Machine-learning estimates, not calculations

We ran ML-r2SCAN+rVV10 on silver (111) on a hafnium germanate (112) (scheelite structure) substrate (remark: this method failed a lab check: a work of adhesion's change between two substrates) and found that its work of separation (WoS) is 1.1 J/m².
When NdMg$_2$ (111) on top of PtTe (0001) is calculated with ML-r2SCAN+rVV10, the work of interfacial separation is 2 J/m².
When tantalum dioxide (101) on top of Fe$_3$Al$_2$Si$_4$ (021) is calculated with ML-r2SCAN+rVV10, the work of interfacial separation is 2.3 J/m².
We ran ML-r2SCAN+rVV10 on barium (110) on a titanium disilicide (001) (C54 structure) substrate (remark: this method has passed no lab check, and failed one on pairs that react) and found that its work of separation (WoS) is 1.6 J/m².
When Pd$_5$B$_2$ (100) on top of zinc oxide (11$\bar{2}$0) is calculated with ML-r2SCAN+rVV10 (remark: this method failed a lab check: work of separation), the work of interfacial separation is 1.6 J/m².
We ran ML-r2SCAN+rVV10 on YGe (001) on top of dysprosium (10$\bar{1}$0) and found that its work of interfacial separation is 2 J/m².
We ran ML-r2SCAN+rVV10 on holmium (0001) on top of BaSiN$_2$ (010) (remark: this method failed a lab check: work of separation) and found that its work of interfacial separation is 1 J/m².
We ran ML-r2SCAN+rVV10 on pentatantalum trisilicide (110) on top of tantalum ditelluride (20$\bar{1}$) and found that its work of interfacial separation is 1.9 J/m².